ML-r²SCAN+rVV10 gives Cs2Rb2CdBi2 [P3m1] (at 300 K) an isotopically pure lattice thermal conductivity of 0.44 W/(m K). ML-r2SCAN gives orthorhombic BaSeO₄ [Cmce] (at a temperature of 300 K) an isotopically pure lattice thermal conductivity of 1.51 W/(m K). ML-r2SCAN predicts that orthorhombic intermetallic NbVCoPt [Pmmm] has a bulk modulus of 205 GPa. ML-r²SCAN+U gives monoclinic V₃MnMgLi₁₀O₁₁ [P2₁/c] a formation energy of -2.29 eV per atom. ML-r²SCAN+rVV10 gives a film of CuPd(110) on InTaO₄(−111) (wolframite structure) (remark: this method failed a lab check) a work of separation of 1.26 J/m². ML-r²SCAN and HSE06 predicts that Lu2ZnInS5 [P321] has a static dielectric constant of 16.4. ML-r²SCAN+rVV10 predicts that the orthorhombic BaCl₂(100)/orthorhombic Na₂PtO₂(010) interface (remark: this method failed a lab check) has a work of separation of 0.67 J/m². ML-r2SCAN predicts that MgAl2HfN4 [Pc] has an estimated band gap of 4.03 eV. ML-r2SCAN predicts that the (11-24) facet of hexagonal calcium zinc silicide CaZn₂Si [P6₃/mmc] has a surface energy of 0.94 J/m². ML-HSE06 predicts that orthorhombic barium iron molybdenum oxide Ba₃Fe₄MoO₁₂ [Amm2] has an estimated band gap of 2.87 eV. ML-r²SCAN+rVV10 with HSE06 band edges gives rhombohedral Bi₃Se₄(0001) on hexagonal GaN(10-10) (remark: this method failed a lab check) an electron barrier of 1.56 eV. an ML model of a learned potential predicts that a-Ge₀.₅₆Si₀.₁₃Se₀.₃₁ has a density of 4.43 g/cm³.